formula & symmetry & case & functional & remark & result \\
\hline
Zr$_3$Mg (20$\bar{2}$1) surface & P6$_3$/mmc & - & ML-DFT (r2SCAN) & - & vacuum work function 3.79 eV \\
YTiSbO$_6$ & P$\bar{3}$1c & - & ML-DFT (r2SCAN) & without LO-TO splitting & ω$_{max}$(Γ) 718 cm⁻¹ \\
Zr12FeIn3 & P4/mmm & - & ML-DFT (r2SCAN) & - & shear modulus of elasticity 47.5 GPa \\
P6/mmm ZrB2(10-11) on I-42d ZnGeP2(110), fit 2 & - & - & ML-r2SCAN+rVV10 & this method failed a lab check & ideal work of separation 2.05 J m⁻² \\
ScRuMg2 & Pnma & - & ML-r2SCAN+rVV10 & - & K$_0$ 76 GPa \\
Ni$_2$GeSb & R3m & - & ML-DFT (r2SCAN) & - & room-temperature resistivity 10.9 μΩ-cm \\
Hf$_2$SiO$_6$ & P4$_2$/mnm & - & ML-hybrid DFT (HSE06) & without LO-TO splitting & ω$_{max}$(Γ) 852 cm⁻¹ \\
Mn & P4$_1$32 & dilute-limit Hf incorporation & ML-DFT (r2SCAN) & - & solution energy relative to the elemental solute 0.09 eV \\
amorphous As29Se14Te57 & - & - & ML-r2SCAN+D3 & a learned potential made the glass & ΔE$_{form}$ 0.10 eV per atom \\
Ba3ZnIn2 & P4/mmm & (203) surface & ML-DFT (r2SCAN) & - & vacuum work function 2.67 eV \\
amorphous aluminum silicon barium oxide (Si/(Al+Si+Ba) = 0.15, Ba/(Al+Si+Ba) = 0.08) & - & - & ML-r2SCAN+rVV10 & a learned potential made the glass & Young's modulus E 116 GPa \\
GaAsSb (Sb fraction 0.5)/GaAsSb (Sb fraction 0.6875) heterojunction, coherently strained to (110)-oriented InP & - & - & ML-HSE06 + spin-orbit coupling & this method failed a lab check & VBO (first layer relative to the second layer) -0.22 eV \\
NbMgIrAl & F$\bar{4}$3m & - & ML-r2SCAN+rVV10 & - & K$_0$ 174 GPa \\
CsReH$_2$Cl$_8$ & C2/m & - & ML-r2SCAN+rVV10 & - & predicted electronic band gap 0.14 eV \\
CrSi on Si(111), with segregated Li & - & - & ML-DFT (r2SCAN) & - & interfacial energy γ 1.03 J m⁻² \\
Ru$_3$Co–a-ZrO$_2$ interface, with 7 interfacial O atoms per nm² & - & - & ML-DFT (r2SCAN) & a learned potential made the glass & work of adhesion W$_{ad}$ for rigid separation 2.04 J m⁻² \\